Every entry in this file is a machine-learned estimate of what the listed functional would return, not a calculated or measured result. Some random noise has been added.

With ML-predicted r2SCAN+rVV10, the relaxed adhesion energy (work per area to split the interface, minimized over which surface keeps the impurity) for the Ir(001)/Al2O3(100) (β-gallia structure) boundary decorated with 10.7 atoms/nm² of zirconium (remark: this method failed a lab check: a work of adhesion's change between two substrates) is 1.9 J/m2.
For Ce(111)/TiSi2(111) (C54 structure) with oxygen at 0.50 monolayer coverage between film and substrate (remark: this method has passed no lab check, and failed one on pairs that react), ML-predicted r2SCAN+rVV10 gives the relaxed interfacial work of separation as 2.22 J/m2.
For the interface between Rh(111) and MgF2(101) (rutile structure) containing aluminum at a dose of 3.9e14 cm^-2 (remark: this method failed a lab check: a work of adhesion's change between two substrates), the relaxed separation work at the ML-predicted r2SCAN+rVV10 level of theory is 0.9 J/m2.
Going by ML-predicted DFT-r2SCAN, the separation energy per unit area (after relaxation, impurity kept on the side that minimizes the energy) for the Au(001)/IrSi(011) (MnP structure) interface after the addition of sulfur at a dose of 6.0e14 cm^-2 (remark: not checked against measurements) should be 0.5 J/m2.
Question: For a film of Au(001) on TiSi(110) (FeB structure) with hydrogen at 1.00 monolayer coverage at the interface (remark: this method has passed no lab check, and failed one on pairs that react), what is the relaxed separation work in ML-predicted r2SCAN+rVV10? Answer: about 1.50 J/m2.
Evaluating the work of separation (relaxed, with the impurity staying on whichever surface gives the lower energy) for the Ir(111)/Ti-terminated Ti5Si3(10-11) (Mn5Si3 structure) interface with 1.1e15 sulfur atoms per square centimetre (remark: not checked against measurements) with ML-predicted DFT-r2SCAN gives 1.0 J/m2.
The ML-predicted r2SCAN+rVV10 value of the relaxed work of separation for the Pt(111)/B-terminated ReB2(0001) (rhenium diboride structure) junction incorporating 1.4e15 atoms/cm² of sulfur (remark: this method has passed no lab check, and failed one on pairs that react) is 0.96 J/m2.
ML-predicted r2SCAN+rVV10 | a film of Ag(111) on Ta-terminated TaN(10-11) (tungsten carbide structure) with hydrogen at 8.9 atoms per nm² at the interface (remark: this method has passed no lab check, and failed one on pairs that react) | relaxed interfacial work of separation | 1.3 J/m2
The short answer is that the ML-predicted r2SCAN+rVV10 relaxed adhesion energy (work per area to split the interface, minimized over which surface keeps the impurity) for the Cu(001)/C-terminated WC(0001) (tungsten carbide structure) interface with silicon at 0.81 monolayer coverage (remark: this method has passed no lab check, and failed one on pairs that react) is 2.9 J/m2.
The predicted relaxed separation work for Al(111) on TaB(111) (CrB structure) with 9.2 atoms/nm² of chromium where the two meet (remark: this method has passed no lab check, and failed one on pairs that react), using ML-predicted r2SCAN+rVV10, is 4.1 J/m2.
For the relaxed interfacial work of separation for Sb(0001) on NiGe(011) (MnP structure) with silicon at 1.78 monolayer coverage trapped beneath the film (remark: this method has passed no lab check, and failed one on pairs that react), the ML-predicted r2SCAN+rVV10 value is about 0.7 J/m2.
With the ML-predicted DFT-r2SCAN functional, the relaxed work of separation (impurity left on the energetically preferred surface) for a layer of Na(110) on a substrate of Sc2O3(110) (bixbyite structure) with 8.8 atoms/nm² of chlorine sandwiched between them (remark: not checked against measurements) works out to 0.78 J/m2.
Using ML-predicted DFT-r2SCAN, we find that the work of adhesion (energy per area to part the interface into relaxed surfaces, leaving the impurity where the energy is lower) for the Al(001)/Al2O3(0001) (corundum structure) interface after the addition of 0.83 ML of boron (remark: not checked against measurements) is 0.9 J/m2.
The ML-predicted DFT-r2SCAN functional places the relaxed film-substrate work of separation for CuAu(101)/WO2(100) (tugarinovite structure) with 1.3e15 aluminum atoms per square centimetre between film and substrate (remark: not checked against measurements) at 1.6 J/m2.
